Estimates for ideal, clean interfaces

Calculations on Pd (001)/N-terminated Ta2N (11−21) with ML-estimated r2SCAN+rVV10 (remark: this method has passed no lab check, and failed one on pairs that react) yield a work of separation (WoS) of 3.05 J m⁻².

Calculations on rhombohedral LiRhO2 (0001) with a rhombohedral B6As (01-12) overlayer with ML-estimated r2SCAN+rVV10 yield a work of interfacial separation of 1.91 J m⁻².

With ML-estimated r2SCAN+rVV10, we obtain for cubic CdF2 (111) with a cubic PtAl (111) overlayer (remark: this method failed a lab check: work of separation) a work of interfacial separation of 1.11 J m⁻².

With ML-estimated r2SCAN+rVV10, we obtain for rhombohedral PdCoO2 (01-15) with a fcc Au (110) overlayer a work of interfacial separation of 2.06 J m⁻².

Calculations on monoclinic MgWO4 (110) with a rhombohedral LiPb (11-20) overlayer with ML-estimated r2SCAN+rVV10 (remark: this method failed a lab check: work of separation) yield a work of interfacial separation of 0.75 J m⁻².

With ML-estimated r2SCAN+rVV10, we obtain for trigonal AgScSe2 (10-12) with a tetragonal CdAs2 (100) overlayer a work of interfacial separation of 0.77 J m⁻².

With ML-estimated r2SCAN+rVV10, we obtain for AuCu3-type TmIn3 (110) with a fluorite-type NiSi2 (111) overlayer a work of interfacial separation of 1.85 J m⁻².

With ML-estimated r2SCAN+rVV10, we obtain for P3221 SiO2(01-11) on Fm-3m LuN(100) a work of interfacial separation of 2 J m⁻².

Calculations on tetragonal BaWO4 (101) with a hexagonal NdGa2 (0001) overlayer with ML-estimated r2SCAN+rVV10 (remark: this method failed a lab check: work of separation) yield a work of interfacial separation of 1.05 J m⁻².

Calculations on R-3c GaF3(10-14) on F-43m BAs(110) with ML-estimated r2SCAN+rVV10 yield a work of interfacial separation of 1.99 J m⁻².

With ML-estimated r2SCAN+rVV10, we obtain for I4/mcm Hf2Ge(112) on P63/mmc Nd(0001) a work of interfacial separation of 2.63 J m⁻².

With ML-estimated r2SCAN+rVV10, we obtain for Ni (111)/BaO-terminated BaSnO3 (001) (remark: this method failed a lab check: a work of adhesion's change between two substrates) a work of separation (WoS) of 0.84 J m⁻².